## TiZrO₄ in Cmmm, V_O defect
ML-r2SCAN with HSE06 band edges results
remark: further charges may be stable
(+/0) thermodynamic transition level above the valence band edge: 3.60 eV

## CaZnO₂ in P4/mmm, V_Zn defect
ML-r2SCAN+rVV10 with HSE06 band edges results
remark: further charges may be stable
(+/0) thermodynamic transition level above the valence band edge: 0.30 eV

## Ca6SnO8 in Fm-3m, Gd on Sn's site
ML-HSE06 results
remark: further charges may be stable; 4f levels left out
(+/0) thermodynamic transition level above the valence band edge: 0.57 eV

## ScWN₃ in P2₁/m, Nᵢ defect
ML-r2SCAN with HSE06 band edges results
remark: further charges may be stable
(+/0) thermodynamic transition level above the valence band edge: 1.50 eV

## CaSeO4 in Pnma, Li on Ca's site
ML-HSE06 results
remark: further charges may be stable
(+/0) thermodynamic transition level above the valence band edge: 0.77 eV

## K₆SnCCl₂O₆ in P1, H_O defect
ML-r2SCAN with HSE06 band edges results
remark: further charges may be stable
(+/0) thermodynamic transition level above the valence band edge: 2.63 eV

## Cs₂NaScSb₂ in Ibam, V_Sc defect
ML-r2SCAN+rVV10 with HSE06 band edges results
remark: further charges may be stable
(+/0) thermodynamic transition level above the valence band edge: 0.39 eV

## CsTaB2O6 in Pmn21, N on O's site
ML-HSE06 results
remark: further charges may be stable
(+/0) thermodynamic transition level above the valence band edge: 0.71 eV

## ZnWO₃F₂ in Cmcm, Dy_Zn defect
ML-r2SCAN with HSE06 band edges results
remark: further charges may be stable; 4f levels left out
(+/0) thermodynamic transition level above the valence band edge: 4.46 eV

## SrAu₂O₄ in I4₁/a, Dy_Sr defect
ML-HSE06 results
remark: further charges may be stable; 4f levels left out
(+/0) thermodynamic transition level above the valence band edge: 2.70 eV

## BiIn₂Se₄ in P4/nnc, Sb_Se defect
ML-HSE06 results
remark: further charges may be stable
(+/0) thermodynamic transition level above the valence band edge: 0.62 eV

## Mg4Sc5In3S16 in P2, Al on Mg's site
ML-r2SCAN with HSE06 band edges results
remark: further charges may be stable
(+/0) thermodynamic transition level above the valence band edge: 2.62 eV

## CsSmSiS₄ in P2₁2₁2₁, N_S defect
ML-HSE06 results
remark: further charges may be stable; 4f levels left out
(+/0) thermodynamic transition level above the valence band edge: 1.02 eV

## Sr6CaHf(BO3)6 in R-3, Cs on Ca's site
ML-r2SCAN with HSE06 band edges results
remark: further charges may be stable
(+/0) thermodynamic transition level above the valence band edge: 0.96 eV

## BeS in F4̄3m, F_S defect
ML-HSE06 results
remark: further charges may be stable
(+/0) thermodynamic transition level above the valence band edge: 3.55 eV

## ScGeN2 in Pna21, N on Ge's site
ML-r2SCAN with HSE06 band edges results
remark: further charges may be stable
(+/0) thermodynamic transition level above the valence band edge: 1.04 eV